Estimated by a model fitted to DFT

Crystal, Method, Remark, Interfacial work of separation [J m-2]
cubic SrTiO3(100) covered by fcc Au(111), estimated r²SCAN+rVV10, this method failed a lab check: work of separation, 0.88
cubic CsH(110) covered by monoclinic BaBiO3(111), estimated r²SCAN+rVV10, -, 0.87